| crystal | symmetry | functional | room-temperature resistivity [uOhm cm] |
|---|---|---|---|
| Y3Mg4 | C2/c, No. 15 | ML-r2SCAN meta-GGA | 58 |